# Machine-learning estimates for known or invented materials

- Mg3Ru4PtRh3 (Pmn21): ML-r²SCAN plasma frequency 3.9 eV
- rhombohedral Ru$_{2}$SrBa$_{3}$O$_{9}$ (No. 155): ML-r2SCAN+rVV10 bulk modulus 103 GPa
- hexagonal Ga$_{2}$Ta (No. 181), (10$\bar{1}$1) slab: ML-r²SCAN work function 4.4 eV
- orthorhombic TaCuRb$_{2}$Se$_{4}$ (No. 70), copper monovacancy: ML-r2SCAN+rVV10 with HSE06 band edges (remark: further charges may be stable) transition level above valence band (0/-1) 0.5 eV
- amorphous Zn69Sn28Ga3 oxide: ML-r2SCAN+rVV10 (remark: a learned potential made the glass) formation energy -1.6 eV/atom
- cubic Zn$_{4}$S$_{3}$Se (No. 215): ML-r2SCAN+rVV10 mean linear thermal expansion at 300 K 7 ppm/K
- Zn0.8125Mg0.1875Se/GaAs on Al0.375Ga0.625P(001): ML-HSE06 + spin-orbit coupling (remark: this method failed a lab check) electron barrier from the first layer into the second 0.0 eV
- K0.5Na0.5SbO3/LaScO3 on PbZrO3(001): an ML model of a dielectric-dependent hybrid + spin-orbit coupling (remark: this method failed a lab check) hole barrier from the first layer into the second -0.2 eV